Rough figures, taken from calculations and perturbed at random

| Compound | Space group | Case | Theory | Remark | Result |
|---|---|---|---|---|---|
| monoclinic HfO₂ | P2₁/c | defect pair of a C atom occupying an O lattice site and a Sr atom occupying a Hf lattice site | approximate hybrid DFT (HSE06) | the host may rearrange around C_O–Sr_Hf(+1) | (-1/+1) thermodynamic transition level above the valence band edge 3.42 eV |
| 4H-SiC | P6₃mc | defect pair of a N atom occupying a C lattice site and a P atom occupying a C lattice site | approximate hybrid DFT (HSE06) | - | (0/+1) thermodynamic transition level above the valence band edge 2.41 eV |